Estimates, from a fitted model

Columns: ML-estimated band gap [electron volts]; ML-estimated bulk modulus K [GPa]; ML-estimated dielectric constant; ML-estimated Debye temperature [K]
SCN2, 3.24, 10.3, 4.5, 233
ICuO3 (space group C2/m, monoclinic), 2.38, 37.7, 9, 244
P0.73Mn0.27, 0.36, 119, 23, 645
KCs3WO5, 3.96, 35.1, 9, 180
Cr6NO5Br, 1.74, 128, 12, 439
K2Gd2As1.6Sb0.4Se9, 1.58, 25.4, 14, 178
Tl0.96Cs0.04GaS2, 2.79, 31.1, 21, 185
SrSm2ZnO5, 4.54, 127, 21, 404
TiIr3S8 (space group Ia-3, cubic), 1.10, 140, 17, 367
La3Ga0.97Sc0.03CuSe7, 1.85, 57, 15, 232
CaNb3(BiO3)4, 2.95, 91, 77, 328
Rb2In3Se6Au, 1.74, 22.8, 10, 152
Ag2ZnGeS4, 2.54, 62, 9, 254
Sn0.03Pb0.97S, 0.40, 53, 230, 193
CaTbCuTe3, 1.23, 41.2, 16, 190
Al2As3, 1.29, 65, 17, 343
K1.88Na0.12CrO4, 2.76, 28.8, 7.0, 298
Mg4MnS5, 3.48, 72, 13, 459
Cu2Fe2Si4O13, 2.63, 103, 8, 533
Ti0.8Sn0.2S2, 0.66, 47.4, 66, 320
Ba0.92Sr0.08Li2SnS4 (space group I-42m), 3.09, 38.1, 10, 271
K3LiNb4S6O24, 3.59, 29.2, 13, 326
Ba0.7Ca0.3MoO4, 4.28, 60, 10, 315
MnCdP2S6, 2.61, 33.7, 10, 233
Ga0.82In0.18As0.079Sb0.921 (space group F-43m, cubic), 0.53, 56, 16, 256
LuTmS3, 2.62, 74, 17, 261
EuAg2GeTe4, 1.07, 33.1, 15, 146
CsBa2Ta3O10, 3.62, 91, 45, 341
KNd(SeO3)2 (space group Pnma, orthorhombic), 4.71, 39.6, 10, 281
Cr0.95Ti0.05S2 (space group P63/mmc), 0.92, 52, 17, 368
Ba4TlGaN4, 0.99, 51, 24, 216
Rb0.92K0.08AgCl2 (space group Cmcm), 4.00, 23.1, 8, 161